Formula	Space group	Case	Method	Result
TiMo2Sb3Te4	Fmm2	-	ML-r2SCAN shifted to the HSE06 gap+SOC	absorption threshold for vertical transitions at α = 10 μm⁻¹ 1.4 eV
NiNb2Si2S10	P-1	-	ML-r2SCAN+U	predicted change in the smallest direct energy gap per unit volumetric strain 0.7 eV
FeNb6Zn	P4/mmm	-	ML-DFT (r2SCAN)	maximum sphere-projected spin moment 2.3 μ_B
Sr2Ga2SiO7	P21	(001) slab	ML-DFT (r2SCAN)	energy of occupied surface states above the valence band maximum 0.7 eV
YLu3Fe4O12	Cc	-	ML-r2SCAN+SOC	valence-band spin splitting Δ_v 0.4 meV
Hf3Al2Zn	P4/mmm	-	ML-DFT (r2SCAN)	R at λ = 633 nm 52 %
Ca2TiPt7P3	I-4m2	-	ML-DFT (r2SCAN)	electronic density of states at the Fermi level N(E_F) 0.38 per eV per atom
ScMgIr2	P4/mmm	-	ML-DFT (r2SCAN)	bulk modulus of elasticity 166 GPa
C5H4Te4	Cmcm	-	ML-r2SCAN+rVV10	m_e* (DOS) 1.6 m_e
Im-3m V(110) on C2221 Y3TaO7(010)	-	-	ML-r2SCAN+rVV10	shortest nearest-neighbour distance across the interface 1.9 Å
PdF2	P42/mnm	-	ML-DFT (r2SCAN)	F_vib(200 K) 27 meV per atom
Mg9Ge6As5	P31m	-	ML-r2SCAN+rVV10	elastic constant C12 44 GPa
SrCaGaPO6	P212121	-	ML-r2SCAN+U shifted to the HSE06 gap	direct absorption coefficient at 589 nm 0 per μm
Ca2Mg3SnMo4Pt8	P-42m	-	ML-DFT (r2SCAN)	elastic constant C11 251 GPa
CoTiSe	R3m	-	ML-r2SCAN+rVV10	ε_2 at 0.5 eV excluding the intraband (Drude) term 15
Mg2ZnGa	P21/m	-	ML-DFT (r2SCAN)	bulk modulus of elasticity 52 GPa